Formula, Space group, Case, Functional, Remark, Result
W₄O₁₁I₂, C2/c, Li_I defect, ML-HSE, further charges may be stable, ε(0/-1) − E_v 1.18 eV
LaOSe, I4/mmm, -, ML-HSE, -, predicted band gap 1.58 eV